Output of a DFT surrogate (not simulated directly)

Within ML-r²SCAN, TiB on Ga2AsSb(001) is found to have an interface energy of 1.25 J/m².

Within ML-r²SCAN, NbIr on Si(111), with segregated P is found to have an interface energy of 0.00 J/m².